formula; space group; theory; interband ε2 (1.25 eV)
Mn2RuFeY; I-4m2; ML-DFT-r2SCAN; 33.7
ordered Ba2Zn5Si1.5Ge1.5; P4mm; ML-DFT-r2SCAN; 16.9